Machine-learning estimates for possibly hypothetical materials.

Q: What does ML-r²SCAN+rVV10 give for Y7Ge9Au7S24 (space group R-3m)?
A: The formation energy from the elements is -1.00 eV/atom.

Q: What does ML-r2SCAN give for TcGaGe (space group Cmcm)?
A: The orientation-averaged linear expansion coefficient α(300 K) is 9.3 ppm/K.

Q: What does ML-r2SCAN give for Ni3VTe8 (space group P-3m1)?
A: The compression modulus is 36.0 GPa.

Task: estimate the ML-r2SCAN result for the manganese–silicon anti-site defect pair in orthorhombic Mn2SiS3 (space group Cmc2_1, orthorhombic) (charge: 0).
Answer: formation energy of a close antisite pair 1.93 eV